Approximate values from a learned model for known or invented materials (not simulated directly).

At the ML-r²SCAN level, YTi2N3 (P-3m1) shows an E_form of -1.84 eV/atom.